Estimates, from a fitted model

For each compound: ML-estimated band gap [electron volts]; ML-estimated hardness H [GPa]
Rb₂Ag₃Sb₃S₇, 2.1 0.9
La5IO7, 4.8 4.7
Bi₂₃.₆La₀.₄BO₃₉, 3.1 3.3
Rb₃Mg₃Cr₂Cl₁₅, 2.8 1.4
K2NaScI6, 2.8 0.79
Rb₃Nb₂S₉, 2.2 1.2
CaEuTi₂O₆ (Pnma, no. 62), 1.9 9
V₃Bi(BaO₄)₃, 2.7 3.8